Estimated by a model fitted to DFT

Ga1 N1, carbon–copper defect pair (C_{N}–Cu_{i}) | ML-predicted HSE06 (remark: shallow levels aren't counted) | (2+/1+) CTL above the VBM 0.16 eV
diamond (C), gallium–fluorine defect pair (Ga_{C}–F_{i}) | estimated HSE06 (remark: shallow levels aren't counted) | (1-/2-) CTL above the VBM 3.05 eV
Al1 N1, potassium–rhenium defect pair (K_{Al}–Re_{Al}) | ML-HSE06 (remark: shallow levels aren't counted) | (2+/1+) CTL above the VBM 0.71 eV
alpha-Al2O3 (R-3c), Lu on Al's site next to a vacancy of O | ML-estimated HSE06 (remark: shallow levels aren't counted) | (0/1-) CTL above the VBM 6.89 eV